In place of calculations or measurements, all entries below give a machine-learned model's estimate of what the named method would yield. Some random noise has been added.

For the work of separation (relaxed separated slabs minus the joined interface, per unit area, with the impurity on its preferred side) of Sn(100) on orthorhombic perovskite-type LaGaO3(120) with S at 1/2 monolayer coverage trapped beneath the film (remark: not checked against measurements), ML-predicted r2SCAN yields 0.4 J/m².
Result for the Ru(0001)/LaAlO3(10-14) (rhombohedral perovskite structure) stack with 0.40 ML of Al between the layers (remark: not checked against measurements), ML-predicted r2SCAN level, relaxed work of separation (cost per unit area of detaching the film, with the impurity on the more favourable face): 1.1 J/m2.
[ML-predicted r2SCAN+rVV10] The work of separation after relaxation for the Ru(0001)-on-Al2SiO5(001) (andalusite structure) interface carrying 12.3 atoms of F per square nanometre (remark: this method failed a lab check: a work of adhesion's change between two substrates) is 0.98 J/m².
Based on ML-predicted r2SCAN, the relaxed adhesion energy (work per area to split the interface, minimized over which surface keeps the impurity) for Sn(100) in contact with Al2O3(100) (β-gallia structure) across an interface containing 0.90 ML of H (remark: not checked against measurements) is estimated at 0.0 J/m².
The ML-predicted r2SCAN value of the work of separation after relaxation for Sb(0001) on S-ended Ti2SC(0001) (211 MAX structure) with 1.57 ML of S trapped beneath the film (remark: not checked against measurements) is 0.1 J/m².
Note on an overlayer of K(110) on FeB-type TiSi(001) with S at 12.7 atoms per nm² at the buried interface (remark: not checked against measurements): relaxed separation work (lower of the values for leaving the impurity on the film or on the substrate) with ML-predicted r2SCAN is about 1.5 J/m².
Applied to CaZrO3(001) (orthorhombic perovskite structure) coated with TiAl(101), with C at 9.8 atoms per nm² at the boundary (remark: this method failed a lab check: a work of adhesion's change between two substrates), ML-predicted r2SCAN+rVV10 gives the work of adhesion (energy per area to part the interface into relaxed surfaces, leaving the impurity where the energy is lower) as 1.5 J/m².
Q: What is the ML-predicted r2SCAN film-substrate work of separation (including relaxation, with the impurity remaining on the surface where it is more stable) for the interface between Ru(0001) and rock salt-type MgO(001) containing 2.3 atoms/nm² of N (remark: not checked against measurements)? A: 0.81 J/m².
According to ML-predicted r2SCAN, the relaxed interfacial work of separation for an interface holding a sheet density of 2.3e14 Cr atoms per cm² between Rh(001) and rutile-type SnO2(110) (remark: not checked against measurements) equals 1.7 J/m2.
The relaxed film-substrate work of separation for CuZn(110) on La2O3(0001) (A-type sesquioxide structure) with Mn at a coverage of 2/3 ML between them (remark: not checked against measurements), according to ML-predicted r2SCAN, is 1.8 J/m².
For a film of Bi(0001) on Pd2Si(0001) (Fe2P structure) with 0.78 ML of H at the interface (remark: not checked against measurements), we find the ML-predicted r2SCAN relaxed separation work (lower of the values for leaving the impurity on the film or on the substrate) to be 0.5 J/m2.
